Hf$_3$B$_2$N$_4$(001) slab (No. 12) / ML-r2SCAN / workfunction 4.21 eV
amorphous Sn41In30Zr16Zn13 oxide / ML-r2SCAN+rVV10 (remark: a learned potential made the glass) / E$_{form}$ -2.07 eV/atom
1L-GeSe/Re(0001) interface / ML-r2SCAN+rVV10 / unrelaxed separation energy per unit area 2.69 J m⁻²
NaHoSe$_2$ (No. 166), $\mathrm{V_{Na}}^{0}$ defect, μ_Na at the Na-rich limit / ML-r2SCAN / formation energy 3.56 eV
1L-phosphorene/Ru(11-20) interface / ML-r2SCAN+rVV10 with HSE06 band edges (remark: this method failed a lab check) / Φ$_{Bn}$ 0.68 eV
Mg$_4$MnTe$_4$S(100) slab (No. 82) / ML-r2SCAN+rVV10 / surface energy per unit area 0.60 J m⁻²
Sb$_2$F$_7$ (No. 11) / ML-r2SCAN / m$_h$ 3.4 m0
Sc$_6$P$_2$TeSe$_3$ (No. 12) / ML-r2SCAN / bulk modulus B$_0$ 85 GPa
Ga$_{0.75}$In$_{0.25}$As–In$_{0.9375}$Al$_{0.0625}$As$_{0.8125}$Sb$_{0.1875}$ heterointerface, coherently strained to (001)-oriented InAs / ML-HSE06 + SOC (remark: this method failed a lab check) / conduction band lineup (In$_{0.9375}$Al$_{0.0625}$As$_{0.8125}$Sb$_{0.1875}$ measured from In$_{0.25}$Ga$_{0.75}$As) 0.02 eV
P-3m1 CaMg2As2(10-11) on Cmcm Ta3N5(001) / ML-r2SCAN+rVV10 with HSE06 band edges / valence band lineup (CaMg$_2$As$_2$ measured from Ta$_3$N$_5$) 1.35 eV
non-crystalline 83TiO$_2$–8.8B$_2$O$_3$–8.2Ta$_2$O$_5$ (mol%) / ML-r2SCAN (remark: a learned potential made the glass) / DC dielectric constant 23.5
CsCeAgSe$_3$ (No. 11), $\mathrm{F_{Se}}$ defect, at the allowed chemical potentials that minimize its formation energy / ML-r2SCAN with HSE06 band edges (remark: further charges may be stable) / defect formation energy with E$_F$ halfway between the VBM and CBM 0.93 eV